Estimates for ideal, clean interfaces

{"compound": "P6₃/m LaBr₃(11-20)/Fm-3m Li₃Sb(100) junction", "method": "ML-estimated r2SCAN+rVV10", "work of separation per unit area [J m-2]": 0.51}
{"compound": "Fm-3m SnF₃(111)/F-43m ZnTe(110) junction", "method": "ML-estimated r2SCAN+rVV10", "work of separation per unit area [J m-2]": 0.2}
{"compound": "Pnnm PtGe₂(110)/Fm-3m LiH(100) junction", "method": "ML-estimated r2SCAN+rVV10", "remark": "this method failed a lab check: work of separation", "work of separation per unit area [J m-2]": 0.43}
{"compound": "Fm-3m Al(100) on P63mc BeO(10-10)", "method": "ML-estimated r2SCAN+rVV10", "remark": "this method failed a lab check: work of separation", "work of separation per unit area [J m-2]": 0.66}
{"compound": "Pm-3m PaIr₃(100)/Cmcm CaAg(001) junction", "method": "ML-estimated r2SCAN+rVV10", "work of separation per unit area [J m-2]": 3.26}
{"compound": "Tl(0001) on top of rock salt-structured MgO(110)", "method": "ML-estimated r2SCAN+rVV10", "remark": "this method failed a lab check: a work of adhesion's change between two substrates", "interface separation energy [J m-2]": 0.92}
{"compound": "Im-3m Cr(111) on I41/a BaWO4(101)", "method": "ML-estimated r2SCAN+rVV10", "remark": "this method failed a lab check: work of separation", "work of separation per unit area [J m-2]": 0.8}
{"compound": "Fm-3m YP(100) on R-3m KSmS2(10-14)", "method": "ML-estimated r2SCAN+rVV10", "remark": "this method failed a lab check: work of separation", "work of separation per unit area [J m-2]": 0.5}
{"compound": "Im-3m Mo(100)/Pm-3m ThTe(110) junction", "method": "ML-estimated r2SCAN+rVV10", "work of separation per unit area [J m-2]": 3.06}
{"compound": "P6₃/mmc Sr(0001)/Fd-3m LaRu₂(111) junction", "method": "ML-estimated r2SCAN+rVV10", "work of separation per unit area [J m-2]": 1.54}
{"compound": "P4/mbm V3B2(100) on I-42m Cu2ZnGeS4(001)", "method": "ML-estimated r2SCAN+rVV10", "remark": "this method failed a lab check: work of separation", "work of separation per unit area [J m-2]": 3.06}
{"compound": "P6₃/mmc NiSb(0001)/Pm-3n Mo₃Si(100) junction", "method": "ML-estimated r2SCAN+rVV10", "work of separation per unit area [J m-2]": 4.38}
{"compound": "Cmmm Ta₅B₆(010)/C2 Ni₅Ge₃(100) junction", "method": "ML-estimated r2SCAN+rVV10", "work of separation per unit area [J m-2]": 5.36}
{"compound": "Pm-3m Po(100)/Fm-3m NaBr(100) junction", "method": "ML-estimated r2SCAN+rVV10", "remark": "this method failed a lab check: work of separation", "work of separation per unit area [J m-2]": 0.28}
{"compound": "C2/m Sr₂Ru₃O₁₀(100)/Pm-3m NdCd(110) junction", "method": "ML-estimated r2SCAN+rVV10", "work of separation per unit area [J m-2]": 3.92}
{"compound": "Pnma BaBr₂(100)/Fd-3m Ge(111) junction", "method": "ML-estimated r2SCAN+rVV10", "work of separation per unit area [J m-2]": 0.56}
{"compound": "P4/nmm CaHCl(001)/F-43m ZnTe(100) junction", "method": "ML-estimated r2SCAN+rVV10", "work of separation per unit area [J m-2]": 0.17}
{"compound": "Fd-3m HfW₂(110)/P4₂/mnm ZnF₂(110) junction", "method": "ML-estimated r2SCAN+rVV10", "remark": "this method failed a lab check: work of separation", "work of separation per unit area [J m-2]": 1.94}
{"compound": "Pnma CaZrO₃(001)/P4/nmm BiOI(001) junction", "method": "ML-estimated r2SCAN+rVV10", "work of separation per unit area [J m-2]": 0.37}
{"compound": "P3121 IrGe4(0001) on P63/mmc CrSb(10-10)", "method": "ML-estimated r2SCAN+rVV10", "work of separation per unit area [J m-2]": 1.83}
{"compound": "F-43m BeS(100)/Pmn2₁ AgCd₂GaS₄(100) junction", "method": "ML-estimated r2SCAN+rVV10", "work of separation per unit area [J m-2]": 1.39}
{"compound": "Pca2₁ HfO₂(110)/R-3m B(01-12) junction", "method": "ML-estimated r2SCAN+rVV10", "work of separation per unit area [J m-2]": 2.66}
{"compound": "Fddd TiSi₂(010)/P6₃/mmc Ru(10-11) junction", "method": "ML-estimated r2SCAN+rVV10", "work of separation per unit area [J m-2]": 4.91}
{"compound": "Pnma Ca₃AsN(100)/P2₁3 RuSi(110) junction", "method": "ML-estimated r2SCAN+rVV10", "work of separation per unit area [J m-2]": 2.13}